Estimates, from a fitted model

# ML-estimated atomic volume Ω [Å³]; ML-estimated CTE [ppm/°C]; ML-estimated Debye temperature Θ_D [K]
La(OK)3: 21.0 21 300
EuGa3(YS3)4: 22.3 9 300
CuGeTe3: 28.3 12 180
Mg2Zr: 22.5 14 350
Na16Li4Co3N2O10: 14.44 24 410
CrCo6Ni6: 11.13 13 460
C3H13O3N10.6As0.4 (P-1, No. 2): 9.02 32 300
LiVCl2O8: 13.73 34 300
Rb2MoF6: 17.27 26 230
Zr5CoH5S2N2: 11.39 10 490
Rb2Ba3Sb6S13: 28.4 21 190
Ca2LiInB4O10 (P2_1/c, No. 14): 10.73 11 520
Li3AgTe2: 22.9 23 210
C2Cl4H6SeTe: 17.06 30 170
K2Ti2Sb2OF2: 20.8 22 230
CsEuW2O8: 14.92 10 290
KCuH3C3O6: 11.79 21 310
LiNbMoBrO8: 14.05 21 320
Sr2P2H4C2O9F2: 11.55 19 370
DyWO4: 12.55 7.0 410
Nb2Fe3O8: 11.23 8 450
SrMoN2O9 (P2_1, No. 4): 13.71 24 280
Ba3CoF8: 15.95 18 300
SrC5N3H9F2: 10.02 23 320